Estimates from a network trained on simulations for materials that may not exist:

| formula | symmetry | system | functional | remark | result |
|---|---|---|---|---|---|
| interface between Tl(0001) and C49-type TiSi2(010) | - | - | ML-r2SCAN+rVV10 | this method failed a lab check | work of separation 1.18 J/m² |
| Ag2Cr3PdS8 | P2221 | - | ML-HSE06 | - | predicted band gap 0.00 eV |
| Ni4GaGe3 | Pmc21 | - | ML-r²SCAN | - | predicted band gap 0.00 eV |
| Ir6Ni2Pd | Immm, orthorhombic | - | ML-r²SCAN | - | formation energy 0.09 eV per atom |
| As-Te-Se-Ga glass (30 at.% Te, 22 at.% Se and 14 at.% Ga, balance As) | - | - | ML-r2SCAN+D3 | a learned potential made the glass | formation energy -0.10 eV/atom |
| Cd2Ge2As3P | C2 | - | ML-r²SCAN | - | mean electron effective mass 0.054 electron masses |
| Ti2NbC2N | Cm | - | ML-r²SCAN | - | formation energy -1.22 eV per atom |
| HfSb16Si7Zn8 | I-4, tetragonal | (114) face | ML-r²SCAN | - | surface energy 0.63 J/m² |
| potassium lutetium double phosphate (K3Lu(PO4)2) | P21/m, monoclinic | T/K = 300 | ML-r²SCAN | - | isotopically pure lattice thermal conductivity 1.23 W/(m K) |
| Au3I22Rb9Tl4 | P21/c, monoclinic | neutral iodine-site vacancy, iodine-rich environment | ML-r2SCAN+rVV10 | - | formation energy 0.79 eV |
| silicon germanium niobium oxide glass (Ge/(Si+Ge+Nb) = 0.3, Nb/(Si+Ge+Nb) = 0.26) | - | - | ML-r2SCAN+rVV10 | a learned potential made the glass | density 3.14 g/cm³ |
| Al3Ge4 | R-3, rhombohedral | - | ML-r²SCAN | - | bulk modulus 65 GPa |
| monolayer BiOI in contact with TaN(100) | - | - | ML-r2SCAN+rVV10 with HSE06 band edges | this method failed a lab check | electron barrier -0.80 eV |
| AlSiYBON glass (17.4 at.% Al, 9.7 at.% Si, 9.7 at.% Y, 1.9 at.% B, 58.3 at.% O and 3.1 at.% N) | - | - | ML-r2SCAN with HSE06's shift | a learned potential made the glass; this method failed a lab check | predicted Tauc gap 5.75 eV |
| CaSiF6 | Fm-3m | (111) surface, from the bulk band edges | ML-r²SCAN | - | ionization potential 9.99 eV |
| Ir3Cu on amorphous HfO2 | - | - | ML-r²SCAN | a learned potential made the glass | unrelaxed work of separation 1.88 J/m² |